Surrogate-model predictions

{"compound": "2H-WSe2", "space_group": "P63/mmc", "system": "As on Se's site next to interstitial vanadium (V, which isn't a vacancy)", "method": "surrogate HSE", "binding energy (positive if they attract) (Fermi level at the valence band's top) [eV]": 0.81}
{"compound": "hafnium oxide (HfO2)", "space_group": "Pca2_1, orthorhombic", "system": "hafnium-site tin paired with hafnium-site titanium", "method": "ML-HSE", "binding energy (positive if they attract) (Fermi level at mid-gap) [eV]": 0.11}
{"compound": "alpha-Al2O3", "space_group": "R-3c", "system": "Be on Al's site next to O on Al's site", "method": "surrogate HSE", "binding energy (positive if they attract) (Fermi level at the valence band's top) [eV]": 0.23}
{"compound": "rhombohedral lanthanum aluminate", "space_group": "R-3c, rhombohedral", "system": "lanthanum-site phosphorus paired with an interstitial manganese atom", "method": "estimated HSE", "remark": "shallow levels aren't counted", "transition level above valence band (-1/-2) [eV]": 4.27}